Estimates, from a fitted model

Columns: ML-estimated lattice thermal conductivity [W/m·K]; ML-estimated volume per atom [Å³]; ML-estimated formation enthalpy [eV/atom]; ML-estimated characteristic Debye temperature [kelvins]; ML-estimated polycrystalline bulk modulus [gigapascals]
Sn3ZrTeSe7 = 0.91 26.8 -0.66 190 34.0
FeAs2Te = 4.53 20.2 -0.21 280 67
InSr3N3 = 3.42 20.1 -0.70 320 70
Cu3SbTe4 = 3.49 27.0 -0.12 210 52
AgErTe2 (R-3m) = 0.77 28.9 -1.00 180 46.6
Pd0.99Au0.01As2 = 10.9 17.87 -0.37 330 144
FeAl3 = 4.45 14.74 -0.28 570 108
NaIn0.7Al0.3Te2 = 0.57 30.7 -0.73 160 21.7
TeSb2W = 2.98 24.9 -0.07 210 68
CeAlAg = 2.97 23.0 -0.38 220 64
Bi2Cd2Ca = 1.02 29.7 -0.39 160 41.2
Sn2Zn2Yb (P-3m1) = 2.57 23.0 -0.38 210 56
Mo0.85SrSi0.08Sb0.92 = 1.74 26.7 -0.57 220 57
CuIn0.1Al0.9Te2 (I-42d) = 4.73 27.2 -0.45 230 52
Sm6Cu2Ba5 = 1.26 40.3 -0.07 130 20.1
CuSbSO = 1.94 16.29 -0.74 300 69